Output of a DFT surrogate for known or invented materials (not calculations):

[ML-r2SCAN+rVV10] Si–As–Se glass (14 at.% Si, 33 at.% As and 53 at.% Se) (remark: a learned potential made the glass): Young's modulus E = 14.4 GPa
[ML-r2SCAN+rVV10] aluminum zirconium boron oxynitride glass (Al0.49Zr0.44B0.07O1.23N0.327) (remark: a learned potential made the glass): Young's modulus E = 146 GPa
[ML-r2SCAN+rVV10] boron yttrium oxynitride glass (B0.89Y0.11O1.369N0.087) (remark: a learned potential made the glass): Young's modulus E = 54 GPa
[ML-r2SCAN+rVV10] SiAlGeOx glass (Si:Al:Ge = 76:19:5) (remark: a learned potential made the glass): Young's modulus E = 70 GPa
[ML-r2SCAN+rVV10] silicon-boron-carbon glass (23 at.% Si, 7 at.% B and 70 at.% C, 1.640 g/cm3) (remark: a learned potential made the glass): Young's modulus E = 105 GPa
[ML-r2SCAN+rVV10] amorphous Ba35Ti29Co23La13 oxide (remark: a learned potential made the glass): Young's modulus E = 60 GPa
[ML-r2SCAN+rVV10] Si0.61P0.39Ox glass (remark: a learned potential made the glass): Young's modulus E = 59 GPa
[ML-r2SCAN] Al–Hf glass (77 at.% Al and 23 at.% Hf) (remark: a learned potential made the glass; the modulus is about 15% above a fully relaxed glass's): Young's modulus E = 116 GPa
[ML-r2SCAN+rVV10] amorphous Hf90Pt10 oxynitride with 34% N (remark: a learned potential made the glass): Young's modulus E = 160 GPa
[ML-r2SCAN+rVV10] amorphous B35H48C17 at 2.160 g/cm³ (remark: a learned potential made the glass): Young's modulus E = 259 GPa
[ML-r2SCAN+rVV10] amorphous Si51B25P24 oxide (remark: a learned potential made the glass): Young's modulus E = 51.2 GPa
[ML-r2SCAN+rVV10] germanium zirconium oxide glass (Zr/(Ge+Zr) = 0.21) (remark: a learned potential made the glass): Young's modulus E = 58 GPa
[ML-r2SCAN+rVV10] amorphous Si73Y27 oxynitride with 62% N (remark: a learned potential made the glass): Young's modulus E = 153 GPa
[ML-r2SCAN+rVV10] SiH glass (atomic ratio Si:H = 74:26, 1.650 g/cm3) (remark: a learned potential made the glass): Young's modulus E = 48.1 GPa
[ML-r2SCAN] Co–Y glass (95 at.% Co and 5 at.% Y) (remark: a learned potential made the glass; the modulus is about 15% above a fully relaxed glass's): Young's modulus E = 142 GPa
[ML-r2SCAN+rVV10] amorphous Al46Si34Ti13Ba7 oxide (remark: a learned potential made the glass): Young's modulus E = 89 GPa
[ML-r2SCAN+rVV10] SiNH glass (atomic ratio Si:N:H = 55:21:24, 2.211 g/cm3) (remark: a learned potential made the glass): Young's modulus E = 100 GPa
[ML-r2SCAN+rVV10] hafnium yttrium titanium oxynitride glass (Hf0.66Y0.27Ti0.07O1.599N0.178) (remark: a learned potential made the glass): Young's modulus E = 139 GPa
[ML-r2SCAN+rVV10] Nb–Ge–Sb–S glass (27 at.% Nb, 56 at.% Ge, 4 at.% Sb and 13 at.% S) (remark: a learned potential made the glass): Young's modulus E = 92 GPa
[ML-r2SCAN+rVV10] amorphous Si61Al39 oxynitride with 55% N (remark: a learned potential made the glass): Young's modulus E = 186 GPa
[ML-r2SCAN+rVV10] Zn0.65Sn0.22W0.09Mg0.04Ox glass (remark: a learned potential made the glass): Young's modulus E = 99 GPa
[ML-r2SCAN+rVV10] amorphous Zn62Mg24W10Ga4 oxide (remark: a learned potential made the glass): Young's modulus E = 92 GPa
[ML-r2SCAN+rVV10] Co–H glass (71 at.% Co and 29 at.% H, 1.698 g/cm3) (remark: a learned potential made the glass): Young's modulus E = 120 GPa
[ML-r2SCAN+rVV10] amorphous Ti67Sc33 oxynitride with 30% N (remark: a learned potential made the glass): Young's modulus E = 151 GPa
[ML-r2SCAN] Zr–B glass (66 at.% Zr and 34 at.% B) (remark: a learned potential made the glass; the modulus is about 15% above a fully relaxed glass's): Young's modulus E = 117 GPa
[ML-r2SCAN+rVV10] Ba0.47Zr0.43Nb0.1Ox glass (remark: a learned potential made the glass): Young's modulus E = 64 GPa
[ML-r2SCAN+rVV10] amorphous Al49Ti34Si17 oxide (remark: a learned potential made the glass): Young's modulus E = 122 GPa
[ML-r2SCAN+rVV10] amorphous As21Ge21Te58 (remark: a learned potential made the glass): Young's modulus E = 21.0 GPa
[ML-r2SCAN+rVV10] Cr–N–H glass (66 at.% Cr, 10 at.% N and 24 at.% H, 2.076 g/cm3) (remark: a learned potential made the glass): Young's modulus E = 144 GPa
[ML-r2SCAN+rVV10] amorphous Ti44La29Te27 oxide (remark: a learned potential made the glass): Young's modulus E = 75 GPa
[ML-r2SCAN+rVV10] silicon-nitrogen glass (52 at.% Si and 48 at.% N, 3.190 g/cm3) (remark: a learned potential made the glass): Young's modulus E = 265 GPa
[ML-r2SCAN+rVV10] In–Te–S glass (8 at.% In, 14 at.% Te and 78 at.% S) (remark: a learned potential made the glass): Young's modulus E = 15.2 GPa